Estimates from a network trained on simulations for possibly hypothetical materials (not first-principles results).

When triclinic HfTiS4 (001) in No. 2 is calculated with ML-r2SCAN meta-GGA, the ionization potential is 6.6 eV. We ran ML-r²SCAN+U+rVV10 and HSE06 on triclinic RbVNiCl5 in No. 2 and found that its εs is 5.6. When the (10-10) surface of RbCu2PSe4 in P3121 (from the bulk band edges) is calculated with ML-r2SCAN meta-GGA, the ionization potential is 4.3 eV. When monoclinic CoMnO4 in No. 12 is calculated with ML-HSE06 hybrid DFT, the optical dielectric constant is 7.2. When monoclinic LiGaTeS in No. 9 is calculated with ML-r2SCAN meta-GGA, the CBM effective mass is 0.5 m_e. When a PtIn2(111)/WO3(001) Schottky contact, coincidence cell 2 is calculated with ML-r²SCAN+rVV10 with HSE06 band edges (remark: this method failed a lab check), the φBn is -0.5 eV. We ran ML-r²SCAN+rVV10 on tetragonal TlGa in No. 140 and found that its formation energy from the elements is 0.1 eV per atom. When the (010) surface of Ag2CrTe4 in Imma is calculated with ML-r²SCAN+rVV10, the workfunction is 5.1 eV.